At the ML-r2SCAN+rVV10 level, amorphous Te$_{89}$In$_6$As$_5$ (remark: a learned potential made the glass) shows a Young's modulus of 19.7 GPa.
According to ML-r2SCAN+rVV10, amorphous Al$_{0.59}$Si$_{0.27}$Zr$_{0.14}$O$_{0.98}$N$_{0.48}$ (remark: a learned potential made the glass) has a Young's modulus of 161 GPa.
At the ML-r2SCAN+rVV10 level, amorphous Sn51Ta22Ga18Fe9 oxide (remark: a learned potential made the glass) shows a Young's modulus of 118 GPa.
According to ML-r2SCAN meta-GGA, amorphous Ni$_{76}$B$_{19}$Al$_5$ (remark: a learned potential made the glass; the modulus is about 15% above a fully relaxed glass's) has a Young's modulus of 132 GPa.